formula, symmetry, theory, static dielectric constant
C2CaO6Sr, P-1, ML-r2SCAN, 8.3
zirconium osmium platinum oxide ZrOsPtO6, P-31m, ML-PBEsol+U, 29.2
As7Ga8Sb, F-43m, ML-r2SCAN, 14.4
zinc tin tantalum oxide Zn2SnTa2O8, C2/c, "ML-r2SCAN+U, with HSE06's ε∞", 37.0
thallium zinc fluoride Tl3Zn2F7, I4/mmm, ML-PBE0, 25.3
Cd2FN2Rh, C2/c, ML-r2SCAN, 17.8
lithium tantalum oxide LiTaO2, P63/mmc, ML-r2SCANh, 13.4
GaGeLiO4, R-3, "ML-r2SCAN, with HSE06's ε∞", 6.31
lead tin oxide Pb2Sn3O8, C2/m, ML-r2SCANh, 13.6
Be3B2O3N2, R3m, ML-r2SCAN, 7.5
O8PTaY2, I-4m2, ML-r2SCAN, 10.0
AsS3Sc3, P41, ML-r2SCAN and HSE06, 21.1
RbTi2(PO4)3, R-3c, ML-r2SCAN, 14.2
calcium titanium oxide Ca2Ti3O8, C2/m, ML-r2SCAN, 47.5
In2AlMoO6, R3, ML-r2SCAN+U and HSE06, 12.2
Li2BaTa2O7, Cmcm, ML-r2SCAN, 48.3